{"formula": "Be(IO3)2", "sg": "P21, monoclinic", "xc": "ML-hybrid DFT (HSE06)", "clamped-ion dielectric permittivity ε(∞)": 3.39}
{"formula": "C5H8O3", "sg": "C2/c, monoclinic", "case": "point defect Cl_C", "xc": "ML-hybrid DFT (HSE06)", "remark": "further charges may be stable", "ε(+/0) − Ev [eV]": 2.93}
{"formula": "Ga4SiC4", "sg": "P63mc, hexagonal", "case": "point defect Va_Si", "xc": "ML-r²SCAN with HSE06 band edges", "remark": "further charges may be stable", "ε(0/-) − Ev [eV]": 0.81}
{"formula": "(Nb2O5)0.22(TiO2)0.402(HfO2)0.378 glass", "xc": "ML-r²SCAN+rVV10", "remark": "a learned potential made the glass", "elastic modulus [GPa]": 107}
{"formula": "ordered AuTe0.5Se0.5", "sg": "Cm, monoclinic", "xc": "ML-r²SCAN+rVV10", "shear modulus μ [GPa]": 12.6}
{"formula": "Tb3ONSe2", "sg": "C2/m, monoclinic", "xc": "ML-DFT (r2SCAN)", "clamped-ion dielectric permittivity ε(∞)": 6.03}
{"formula": "ordered Ge0.125Si0.875", "sg": "P-43m, cubic", "case": "point defect Bi_Ge, at the allowed chemical potentials that minimize its formation energy", "xc": "ML-r²SCAN with HSE06 band edges", "remark": "further charges may be stable", "defect formation energy with EF halfway between the VBM and CBM [eV]": 1.40}
{"formula": "HfSe2 monolayer on an Os (0001) electrode", "xc": "ML-r²SCAN+rVV10 with HSE06 band edges", "remark": "this method failed a lab check", "n-type Schottky barrier height [eV]": 0.32}
{"formula": "CaO", "sg": "Pca21, orthorhombic", "case": "point defect Ga_Ca", "xc": "ML-hybrid DFT (HSE06)", "remark": "further charges may be stable", "ε(0/-) − Ev [eV]": 3.96}
{"formula": "Rb9TlBr10", "sg": "Cmmm, orthorhombic", "xc": "ML-r²SCAN+rVV10", "shear modulus μ [GPa]": 7.2}
{"formula": "Ni4GaSn", "sg": "Pmc21, orthorhombic", "case": "(012) facet", "xc": "ML-DFT (r2SCAN)", "γ_surf [J m-2]": 1.55}
{"formula": "Rh2Sn", "sg": "Pnma, orthorhombic", "case": "(111) facet", "xc": "ML-DFT (LDA)", "workfunction [eV]": 4.81}
{"formula": "MgAgSn2Te4", "sg": "R3", "xc": "ML-hybrid DFT (HSE06)", "estimated E_gap [eV]": 0.00}
{"formula": "Rb2Bi7As11O30", "sg": "C2/c, monoclinic", "xc": "ML-DFT (r2SCAN)", "mh [m_e]": 7.1}
{"formula": "Th2NbO(PO4)2F", "sg": "P21, monoclinic", "xc": "ML-DFT (r2SCAN)", "clamped-ion dielectric permittivity ε(∞)": 3.89}
{"formula": "cubic ScF3 (110) with an orthorhombic W2C (101) overlayer", "xc": "ML-r²SCAN+rVV10 with HSE06 band edges", "remark": "this method failed a lab check", "n-type Schottky barrier height [eV]": 2.16}
{"formula": "Cmc21 BaMgF4(010) on R-3m TlBiS2(01-12)", "xc": "ML-r²SCAN+rVV10 with HSE06 band edges", "hole barrier from BaMgF4 into TlBiS2 [eV]": -5.17}
{"formula": "interface between B0.6Si0.4O1.7 and InGaAs2", "xc": "ML-r²SCAN with hybrid band edges", "remark": "a learned potential made the glass; this method failed a lab check", "electron tunneling barrier [eV]": 5.03}
{"formula": "(Al2O3)0.667(MgO)0.291(Y2O3)0.043 glass", "xc": "ML-r²SCAN+rVV10", "remark": "a learned potential made the glass", "density (d) [g cm⁻³]": 3.23}
{"formula": "interface of CaSnO3 with PbHfxTi1−xO3 (x = 0.5) on NdGaO3(001)", "xc": "an ML model of a dielectric-dependent hybrid + spin-orbit coupling", "remark": "this method failed a lab check", "electron barrier from CaSnO3 into PbHf0.5Ti0.5O3 [eV]": -0.36}
{"formula": "MgGeSe2", "sg": "R-3m, rhombohedral", "xc": "ML-DFT (r2SCAN)", "clamped-ion dielectric permittivity ε(∞)": 12.3}
{"formula": "C8H12Br2O", "sg": "P-1, triclinic", "case": "(01-1) facet, from the bulk band edges", "xc": "ML-DFT (r2SCAN)", "valence band maximum below the vacuum level [eV]": 5.68}
{"formula": "amorphous Al76Ga24 oxide", "xc": "ML-r²SCAN with HSE06's shift", "remark": "a learned potential made the glass; this method failed a lab check", "estimated Tauc bandgap Eg [eV]": 4.59}
{"formula": "crystalline Ti3TaN4/HfSiO4 gate stack, with 2 interfacial O atoms per nm²", "xc": "ML-DFT (r2SCAN)", "remark": "a learned potential made the glass", "unrelaxed work of adhesion [J m-2]": 2.04}
{"formula": "R-3m PtCoO2(0001) on I-42d ZnGeAs2(110)", "xc": "ML-r²SCAN+rVV10", "remark": "this method failed a lab check", "work of interfacial separation [J m-2]": 3.80}
{"formula": "C7H7Cl5Ru", "sg": "P-1, triclinic", "case": "(010) facet", "xc": "ML-r²SCAN+rVV10", "γ_surf [J m-2]": 0.12}
{"formula": "RuAsP", "sg": "Pmn21, orthorhombic", "case": "point defect H_P, at the allowed chemical potentials that minimize its formation energy", "xc": "ML-r²SCAN with HSE06 band edges", "remark": "further charges may be stable", "defect formation energy with EF halfway between the VBM and CBM [eV]": 1.78}
{"formula": "K3NaS2", "sg": "P21/m", "case": "temperature: 300", "xc": "ML-r²SCAN+rVV10", "κL (avg., isotopically pure, 300 K, r2SCAN-BTE) [W m⁻¹ K⁻¹]": 1.37}
{"formula": "Ca5GeS6", "sg": "Cm, monoclinic", "xc": "ML-r²SCAN+rVV10", "remark": "without LO-TO splitting", "maximum zone-center phonon frequency (no LO-TO splitting) [cm^-1]": 286}
{"formula": "(Nb2O5)0.331(TiO2)0.592(Ta2O5)0.077 glass", "xc": "ML-r²SCAN+rVV10", "remark": "a learned potential made the glass", "elastic modulus [GPa]": 89}
{"formula": "interface between Hf0.9Al0.1O1.19N0.51 and Si", "xc": "ML-r²SCAN with hybrid band edges", "remark": "a learned potential made the glass; this method failed a lab check", "electron tunneling barrier [eV]": 1.02}
{"formula": "MgBe4TiO7", "sg": "I4/m", "case": "neutral O vacancy, O-rich", "xc": "ML-DFT (r2SCAN)", "energy of formation [eV]": 6.66}